Approximate values: calculated results with some random noise added.

The approximate HSE06 hybrid DFT prediction for the band offset shift (Si$_{0.5}$Ge$_{0.5}$ − Si) of N in place of Ge or Si at the interface of Si0.5Ge0.5 on Si(110) (1.19×10¹⁴ per cm²) (remark: another sort of site lies lower; the alloy is an ordered stand-in) is -0.02 eV.
At the approximate HSE06 hybrid DFT level, the (4+/+) CTL below the CBM for the B-B pair ($\mathrm{B_{C}}$–$\mathrm{B_{C}}$) in 4H-SiC (remark: B_C–B_C(+4) may not be converged; at or just beyond a band edge in HSE06) is 2.78 eV.
For a substitutional Si impurity (Ga or In site) at the In$_{0.5}$Ga$_{0.5}$P/GaAs(001) interface (1.56×10¹⁴ atoms/cm²), the impurity transfer energy from bulk GaAs to bulk In$_{0.5}$Ga$_{0.5}$P expected from approximate HSE06 hybrid DFT is -0.29 eV.
In this work, the ΔE$_{seg}$ (bulk Si → interface) for tin occupying the silicon site at the interface of GaP grown on (001)-oriented silicon (1.69×10¹⁴ atoms/cm²) at the approximate r2SCAN meta-GGA level is about 0.0 eV.
The approximate HSE06 hybrid DFT energy barrier for migration along [0 0 1] for Cu migration by the interstitial mechanism in SnO2 (P42/mnm, rutile, charge +2, unpaired electrons: 1) is about 0.44 eV.
Method: approximate HSE06 hybrid DFT; property: pairing energy (energy cost of separating the pair) for neutral pair from neutral constituents; structure: the H-F pair ($\mathrm{H_{i}}$–$\mathrm{F_{i}}$) in Si; value: about 1.46 eV.
With exchange and correlation described by approximate r2SCAN+rVV10 with HSE06 band edges, the VBM of CoAsS relative to ZnAs$_2$ for Pca21 CoAsS(010) on P21/c ZnAs2(100) is about -0.64 eV.
Approximate r2SCAN meta-GGA band offset shift (GaAs − Ge) for tin occupying the germanium site at the interface of GaAs grown on (001)-oriented germanium (0.78×10¹⁴ atoms/cm²): -0.02 eV.
The approximate HSE06 hybrid DFT result for the segregation energy E$_{seg}$ from the Al$_{0.5}$Ga$_{0.5}$As interior of F as an interstitial at the interface of Al0.5Ga0.5As on GaAs(001) (1.56×10¹⁴ per cm²) is -0.02 eV.
What does approximate HSE06 with spin–orbit coupling (Ansatz) give for the change in electron Schottky barrier height of C for Si in the film (site 1, with 6 Ti and 2 Si as neighbours) at a contact of amorphous Ti0.50Si0.50 on Si, sample 11? about -0.1 eV.
Using approximate HSE06 (Ansatz, unrelaxed, k points: 2), we find that the segregation energy ΔE$_{seg}$ vs. bulk for P substituting for Si in atomic layer 1 of the interface between amorphous Co$_{0.50}$Si$_{0.50}$ and Si (site 1, coordinated by 1 Co and 3 Si, sample 2) is -0.82 eV.
The approximate r2SCAN+rVV10 with HSE06 band edges data give the CBM of KLuS$_2$ relative to TeO$_3$ for KLuS$_2$(10$\bar{1}$4) on a TeO$_3$(01$\bar{1}$2) substrate as about 1.76 eV.
What does approximate r2SCAN+rVV10 with HSE06 band edges give for the VBM of Pb$_2$ZrTiO$_6$ relative to KMgF$_3$ of I4mm Pb2ZrTiO6(110) [perovskite (100)] on Pm-3m KMgF3(100)? 5.40 eV.
Question: For Zn on the Ga site in ZnGaInO$_4$ (P2/m, monoclinic, modeled as an ordered alloy), what is the (0/-) CTL above the VBM in approximate HSE06 hybrid DFT? Answer: 0.81 eV.
What does approximate r2SCAN meta-GGA give for the segregation energy E$_{seg}$ from the In$_{0.5}$Ga$_{0.5}$As interior of N_As at the In$_{0.5}$Al$_{0.5}$As/In$_{0.5}$Ga$_{0.5}$As(001) interface (0.72×10¹⁴ atoms/cm²)? -0.7 eV.
The highest solute-jump saddle-point energy E$_{sp}$ obtained with approximate r2SCAN meta-GGA for diffusion of the $\mathrm{C_{O}}$-$\mathrm{V_{O}}$ complex in MgO (neutral, unpaired electrons: 2) (remark: If the spin changes on the way, to 0 unpaired electrons, the barrier in r2SCAN could be as low as 3.45 eV; If the spin changes on the way, to 0 unpaired electrons, the barrier in HSE06 could be as low as 3.22 eV) is 3.1 eV.
As for the vacancy-F pair ($\mathrm{V_{O}}$–$\mathrm{F_{O}}$) in monoclinic Ga$_2$O$_3$, the metastable (2+/+) CTL below the CBM with approximate HSE06 hybrid DFT comes out at 2.6 eV.
Method: approximate r2SCAN+rVV10; property: interface separation energy; structure: KBiS$_2$(10$\bar{1}$1) on top of HfS$_2$(0001); value: 0.01 J m⁻².
